compound  symmetry  theory  bulk resistivity times mean free path along the axis where the product is largest [×10⁻¹⁶ Ω m²]
orthorhombic Zr2RuGa6  Ama2  ML-r²SCAN  33.0